Estimates, from a fitted model

# ML-estimated lattice constant a [Å]; ML-estimated volume per atom [Å^3]; ML-estimated bulk modulus [GPa]; ML-estimated highest Raman-active frequency [cm⁻¹]; ML-estimated linear thermal expansivity [10⁻⁶/K]
cubic CoOsMnSn intermetallic (F4̄3m) is 6.266, 14.25, 200, 239, 10.5
cubic Mn₃B₂(SnO₄)₃ (Ia3̄d) is 10.02, 11.28, 150, 1139, 7.1
cubic cobalt strontium antimonide (CoSrSb) (Fm3̄m) is 4.725, 25.2, 57, 229, 14.8
F-43m HgSe0.9S0.1 is 6.90, 27.7, 56, 224, 6.2
I4/mmm KNa2CN2 is 4.660, 16.55, 34, 1743, 28.1
tetragonal Ba₃InS₃.₉₂Te₀.₀₈Cl (I4/mcm) is 8.72, 28.1, 42, 351, 16.7
cubic nickel telluride (Ni₂Te₃) (Fm3̄m) is 4.794, 21.1, 66, 231, 14.2
cubic thulium indium oxide (Tm₃InO) (Pm3̄m) is 4.631, 20.9, 90, 361, 12.2
cubic nickel tin silicide (Ni₂Sn₃Si) (Fd3̄m) is 6.94, 17.93, 110, 270, 14.5
cubic potassium molybdenum bromide (K₂MoBr₆) (Fm3̄m) is 10.04, 30.9, 15, 261, 33.6
P4/mmm K2PdBr3.95Cl0.05 is 7.39, 33.9, 13, 259, 44.5
P-62m Y6SrSn2 is 7.67, 30.7, 47, 168, 12.7
tetragonal Te₂O₅F₂ (P4̄2₁c) is 6.173, 13.73, 38, 919, 18.6
tetragonal Ta₀.₉₂As₀.₄P₀.₆ (I4₁md) is 3.427, 16.31, 210, 408, 6.8
tetragonal lanthanum nickel oxide (LaNiO₅) (P4/mmm) is 5.768, 12.58, 100, 891, 12.3
tetragonal NdGe₂Pd₂ (I4/mmm) is 4.291, 18.54, 110, 245, 14.1
trigonal barium calcium nitride (BaCa₂N₂) (P3̄m1) is 4.078, 20.5, 61, 442, 13.3
P4/mbm Li2Ca2Pb is 7.66, 26.3, 27, 311, 26.2
tetragonal SrEu₂Si₂O₇ (P4̄2₁m) is 7.66, 14.74, 90, 899, 9.7
cubic magnesium nickel antimonide (Mg₄Ni₇Sb₆) (Im3̄m) is 7.06, 17.00, 100, 287, 15.9
cubic lithium cadmium arsenide (LiCdAs) (F4̄3m) is 6.43, 20.3, 52, 257, 17.8
P-3m1 Ca3Zn2Ag2P4 is 4.156, 20.0, 67, 306, 14.3
cubic Li₀.₂₂As₀.₇₈B₅.₆₇ (Pm3̄m) is 7.23, 9.52, 140, 1107, 5.3
tetragonal neodymium gallium boride (NdGa₃B) (I4/mmm) is 4.309, 17.20, 100, 546, 13.7